Estimates for ideal, clean interfaces

| Compound | Method | Remark | Work of separation [J m-2] |
|---|---|---|---|
| Cmc21 MoP2(010) on Fm-3m Ac(111) | ML-r²SCAN+rVV10 | - | 2.52 |
| Ti₂N(110) (anti-rutile structure)/Rh(111) interface | ML-r²SCAN+rVV10 | this method has passed no lab check, and failed one on pairs that react | 4.57 |